Machine-learning estimates, not calculations

ML-estimated r²SCAN+rVV10 gives cubic PbS(100)/cubic BaF2(110) a work of separation of 0.54 J/m².